Estimates, from a fitted model

Columns: ML-estimated energy gap [electron volts]; ML-estimated atomic volume [Å³]
K4Ba0.92Sr0.08As2 | 1.04, 36
BaV2CdO7 | 2.78, 14.7
Cu3NbS3.48Se0.52 (P-43m) | 2.46, 20
NaSnF0.1As0.9S4 | 2.23, 24
NaKNiSe8 | 1.26, 26
Bi2Ti2S2O5 | 1.58, 15.2
Yb2In2IO9 | 3.16, 12.6
Al2.09Cd0.75Ga0.01Ag0.2Te4 | 1.91, 31
AgInTeS | 1.39, 28
SrSb2Se4 | 1.12, 28
Ga2Ag2Bi2S3Br8 | 2.12, 29
Ga0.85In0.15As | 1.19, 23
Gd0.92Y0.08AlO3 | 7.11, 10.5
VBiSe2O7.2S0.8 (P21/c) | 2.05, 14.8
RbTi2BiO6 | 3.26, 13.2
Ba3Ta4NbNO14 | 2.84, 14.0